Wherever a method is named below, the value is a machine-learned estimate of what it would give, not a calculation or measurement. Some random noise has been added.

The value we adopt for the estimated HSE06 hybrid DFT association energy (neutral defects, energy cost of separating the pair) of Br on As's site next to interstitial Al in zinc-blende GaAs (F-43m) is 0.2 eV.
System: As on O's site next to Ge on Be's site in wurtzite BeO (P63mc); functional: estimated HSE06 hybrid DFT; binding energy (positive if they attract) (between neutral defects): 5.66 eV.
Question: For Cd on Ga's site next to W on In's site in InGaZnO4 (P2/m, an ordered alloy), what is the binding energy of the complex (neutral pair from neutral constituents, positive if bound) in estimated HSE06 hybrid DFT? Answer: about 1.7 eV.
Density functional theory with estimated HSE06 hybrid DFT puts the binding energy (neutral defects, energy cost of separating the pair) for a nearest-neighbor O_i–Al_i pair in monoclinic HfO2 at about 4.63 eV.
The estimated HSE06 hybrid DFT data give the E_bind (neutral pair from neutral constituents, positive if bound) for interstitial B next to interstitial Ta in cubic Sc2O3 (Ia-3) as 0.3 eV.
